compound & theory & remark & result \\
\hline
monoclinic Ba3P14 (011) on top of rhombohedral Al2O3 (01-12), coincidence cell 2 & ML-r2SCAN+rVV10 with HSE06 band edges & - & valence band offset ΔEv (positive if lower in Al2O3) 2.64 eV \\
cubic NaCl (100) on top of tetragonal CdZnTe2 (112) [zincblende (110)] & ML-r2SCAN+rVV10 with HSE06 band edges & - & valence band offset ΔEv (positive if lower in CdZnTe2) -2.88 eV \\
PbFCl-type NdOCl (001) on top of orthorhombic Ta3N5 (110) & ML-r2SCAN+rVV10 with HSE06 band edges & 4f levels left out & valence band offset ΔEv (positive if lower in Ta3N5) -2.15 eV \\
wurtz-stannite Cu2MgSiS4 (010) on top of monoclinic ScTaO4 (010) & ML-r2SCAN+rVV10 with HSE06 band edges & - & valence band offset ΔEv (positive if lower in ScTaO4) 2.62 eV \\
monoclinic MgWO4 (010) on top of half-Heusler TmNiSb (100) & ML-r2SCAN+rVV10 with HSE06 band edges & 4f levels left out & valence band offset ΔEv (positive if lower in TmNiSb) -4.42 eV \\
I4/mmm Ca4P2O(110) on P63/mmc MoTe2(0001) & ML-r2SCAN+rVV10 with HSE06 band edges & - & valence band offset ΔEv (positive if lower in MoTe2) 0.77 eV \\
cubic SrF2 (110) on top of cubic BaF2 (110) & ML-r2SCAN+rVV10 with HSE06 band edges & - & valence band offset ΔEv (positive if lower in BaF2) -0.01 eV \\
cubic BaS (100) on top of cubic Ge (111) & ML-r2SCAN+rVV10 with HSE06 band edges & - & valence band offset ΔEv (positive if lower in Ge) -2.40 eV \\